Estimated by a model fitted to DFT

At the ML-r2SCAN level, Cuᵢ migration in Ge (Fd-3m, no. 227) (diamond-cubic, net charge 0) shows a migration barrier of 0.11 eV. According to ML-estimated HSE06, Ca on Ga's site next to interstitial C in wurtzite GaN (P63mc) has a binding energy (positive if they attract) (Fermi level at mid-gap) of 1.15 eV.